Estimates, from a fitted model

# ML-estimated refractive index; ML-estimated formation enthalpy [eV/atom]; ML-estimated band-gap energy [electron volts]; ML-estimated mean atomic volume [Å³]; ML-estimated dielectric constant
Cr2 Cs2 Cu1 H12 O14 | 1.7 -1.31 2.2 12.19 6.1
Br4 Cs2 Cu1 H4 O2 | 1.7 -1.21 2.6 21.8 5.6
Ga2 Ge3 O12 Sr3 | 1.8 -2.58 4.7 12.76 9.7
Br2 H4 Mn1 Te2 | 2.1 -0.38 3.0 22.2 7.1
Ca1 F3 H4 N1 (Pm-3m, #221) | 1.4 -1.94 8.6 9.32 6.7
Co2 F2 O4 Ti1 | 2.2 -2.26 1.8 10.82 12.4
Ca2 O12 Rb2 W3 | 1.7 -2.58 4.5 17.35 7.7
KYbMgMoO6 | 1.9 -2.82 3.1 13.52 13.9
(CH4)2PdCl4 | 1.7 -0.47 3.1 13.38 4.12
Ca2 K2 O12 Zn3 | 1.7 -1.56 3.9 13.71 8.3
(NH4)2ZnCl4 | 1.6 -0.80 5.7 12.82 5.8
Tl3GaS3 | 2.9 -0.54 1.9 26.7 26.3
Zn0.96Fe0.04Al2O4 | 1.8 -3.06 5.1 9.51 8.4
Eu9Ga4AsP9 | 3.2 -1.20 0.65 25.2 15.9
LiAlP2H2O6 | 1.6 -2.28 7.8 10.93 5.7
C1 O3 Pt1 (R-3c, #167) | 2.2 -0.97 2.8 11.59 6.2
Br1 F1 Zn1 | 1.8 -1.85 5.3 19.86 7.8
KZn4As3 (R-3m) | 3.6 -0.38 1.0 22.0 17.7
Bi2 O4 Se1 Si1 (Pbcm, #57) | 2.6 -1.74 2.2 15.65 55
K2 O7 V2 Zn1 (P-421m, #113) | 1.8 -2.34 3.1 16.37 7.8
LiNaS0.99W0.01O4 | 1.5 -2.09 7.0 12.02 5.9
Cl4 H7 N1 | 1.6 -0.70 6.8 13.55 6.1
O1 Se1 Zr1 | 2.8 -2.68 2.3 16.79 18.5
PH4HgBr3 | 2.0 -0.36 3.4 19.94 8.1